Task: estimate the ML-r2SCAN+rVV10 with HSE06 band edges result for the Mg₂GeO₄(111) [Fd3̄m]/ZnSiN₂(100) [Pna2₁] heterojunction.
Answer: valence offset (film less substrate) -1.7 eV

Q: What does ML-r2SCAN+rVV10 with HSE06 band edges give for the RuAs₂(010) [Pnnm]/GdNbO₄(110) [C2/c] heterojunction (remark: 4f levels left out)?
A: The valence offset (film less substrate) is 1.7 eV.

Q: What does ML-r2SCAN+rVV10 with HSE06 band edges give for P4/nmm LaCuOS(102) on F-43m InP(110)?
A: The valence offset (film less substrate) is 0.1 eV.

Q: What does ML-r2SCAN+rVV10 with HSE06 band edges give for the Y₂O₃(110) [Ia3̄]/TiO₂(110) [P4₂/mnm] heterojunction?
A: The valence offset (film less substrate) is -0.2 eV.

Task: estimate the ML-r2SCAN+rVV10 with HSE06 band edges result for the CsF(100) [Fm3̄m]/AlGaN₂(100) [Pmc2₁] [wurtzite (11-20)] heterojunction.
Answer: valence offset (film less substrate) -3.9 eV

Task: estimate the ML-r2SCAN+rVV10 with HSE06 band edges result for the LiZnN(110) [F4̄3m]/BP(100) [F4̄3m] heterojunction, fit 4.
Answer: valence offset (film less substrate) -1.0 eV

Q: What does ML-r2SCAN+rVV10 with HSE06 band edges give for Fm-3m RbBr(110) on P63/mmc InGaO3(0001)?
A: The valence offset (film less substrate) is 0.4 eV.

Task: estimate the ML-r2SCAN+rVV10 with HSE06 band edges result for the Ca₃PN(110) [Pm3̄m]/Ba₂MgWO₆(110) [Fm3̄m] heterojunction.
Answer: valence offset (film less substrate) 4.0 eV

Q: What does ML-r2SCAN+rVV10 with HSE06 band edges give for R-3m RbSmO2(10-14) on F-43m SiGe(110) (remark: 4f levels left out)?
A: The valence offset (film less substrate) is -2.3 eV.

Task: estimate the ML-r2SCAN+rVV10 with HSE06 band edges result for the InP(100) [F4̄3m]/GaSe(0001) [P6̄m2] heterojunction.
Answer: valence offset (film less substrate) 0.8 eV

Task: estimate the ML-r2SCAN+rVV10 with HSE06 band edges result for Pna21 LiB3O5(100) on R3m Sb2TeSe2(0001).
Answer: valence offset (film less substrate) -4.5 eV

Q: What does ML-r2SCAN+rVV10 with HSE06 band edges give for the Cu₂HgGeS₄(001) [I4̄2m]/PbS(111) [Fm3̄m] heterojunction?
A: The valence offset (film less substrate) is -0.9 eV.

Q: What does ML-r2SCAN+rVV10 with HSE06 band edges give for the La₂O₃(0001) [P3̄m1]/CdTe(110) [F4̄3m] heterojunction?
A: The valence offset (film less substrate) is -1.6 eV.

Task: estimate the ML-r2SCAN+rVV10 with HSE06 band edges result for the MgO(100) [Fm3̄m]/Sb₂Te₂Se(0001) [R3̄m] heterojunction.
Answer: valence offset (film less substrate) -1.7 eV

Task: estimate the ML-r2SCAN+rVV10 with HSE06 band edges result for the MgBr₂(0001) [P3̄m1]/RuSb₂(010) [Pnnm] heterojunction.
Answer: valence offset (film less substrate) -2.8 eV

Task: estimate the ML-r2SCAN+rVV10 with HSE06 band edges result for Fd-3m Ge(110) on Pbam Ca2SnO4(010).
Answer: valence offset (film less substrate) 3.3 eV